# Properties predicted by machine learning for known or invented materials (not simulated directly)

With ML-r²SCAN+rVV10 with HSE06 band edges, we obtain for cubic GaP(110) with a trigonal TiS₂(0001) overlayer a hole barrier from TiS₂ into GaP of 0.2 eV.
With ML-r²SCAN+rVV10 with HSE06 band edges, we obtain for tetragonal Tb₂O₂Te(101) with a cubic BN(110) overlayer (remark: 4f levels left out) a hole barrier from BN into Tb₂O₂Te of -3.8 eV.
Calculations on tetragonal CuAlS₂(110) with an orthorhombic BaCeO₃(001) overlayer with ML-r²SCAN+rVV10 with HSE06 band edges yield a hole barrier from BaCeO₃ into CuAlS₂ of -1.8 eV.
Calculations on MnNi₃O₄ [I4₁, tetragonal] with ML-r²SCAN+U yield an elastic shear modulus of 86 GPa.
Calculations on ScRuAl2 [P4/mmm] with ML-r2SCAN yield a formation energy per atom of -0.6 eV/atom.
Calculations on a-SiO₂ covered by BaZr with ML-r2SCAN (remark: a learned potential made the glass) yield a work per unit area to separate the interface without relaxation of 2.6 J/m2.
With ML-r2SCAN, we obtain for a-HfO₂ covered by AgMo (remark: a learned potential made the glass) a work per unit area to separate the interface without relaxation of 0.8 J/m2.
Calculations on PbZr0.25Ti0.75O3/SrZr0.25Ti0.75O3 on LaInO3(001) with an ML model of a dielectric-dependent hybrid + spin-orbit coupling (remark: this method failed a lab check) yield a hole barrier from PbZr₀.₂₅Ti₀.₇₅O₃ into SrZr₀.₂₅Ti₀.₇₅O₃ of 0.7 eV.
Calculations on CsTlZrF₆ [P312, trigonal] with ML-DD-r²SCANH with spin-orbit coupling yield a predicted bandgap of 8.8 eV.
Calculations on the Pb₅Bi₃O₁₂ (1 1 2̄) surface [P1̄, triclinic] with ML-r2SCAN yield an E_vac − E_VBM of 5.5 eV.
Calculations on FePtW [P4/mmm] with ML-r2SCAN yield an elastic shear modulus of 106 GPa.
Calculations on a dilute Ga impurity in face-centered cubic Pt with ML-r2SCAN yield an E_sol relative to the pure solute element of -1.8 eV.
Calculations on LaS on α-Ga2O3(0001) with ML-r2SCAN yield an interfacial energy σ of -2.4 J/m2.
Calculations on a β-Al₁.₂₅In₀.₅Ga₀.₂₅O₃/β-Ga₂O₃ heterostructure (substrate: β-AlIn₀.₂₅Ga₀.₇₅O₃(2̄01)) with an ML model of a dielectric-dependent hybrid + spin-orbit coupling (remark: this method failed a lab check) yield a hole barrier from β-Al₁.₂₅In₀.₅Ga₀.₂₅O₃ into β-Ga₂O₃ of 0.1 eV.
With ML-r²SCAN+rVV10, we obtain for P4/nmm InBi(001) on I4/mmm K2HgO2(110) (remark: this method failed a lab check) a separation work of 0.3 J/m2.
With ML-r²SCAN+rVV10, we obtain for the Ba₄B₂I₅ (0 1 5) surface [Immm, orthorhombic] a γ_surf of 0.3 J/m2.